At the ML-r²SCAN level, the LaSr/ZrO$_2$ interface (remark: a learned potential made the glass; this method failed a lab check) shows an effective work function of 3.55 eV.